Values estimated by a neural network for real and hypothetical materials

[ML-r²SCAN] bcc tantalum, calcium dissolved at low concentration: heat of solution from its element = 3.01 eV
[ML-r²SCAN] beta-tungsten, palladium dissolved at low concentration: heat of solution from its element = 0.66 eV